Surrogate-model predictions

Ni2Si(101)–Hf(0001) interface by surrogate r²SCAN+rVV10 (remark: this method has passed no lab check, and failed one on pairs that react) => interface separation energy 4.46 J/m^2
Hf2N2S(0001)/BaS3(100) interface by surrogate r²SCAN+rVV10 => work of separation per unit area 0.54 J/m^2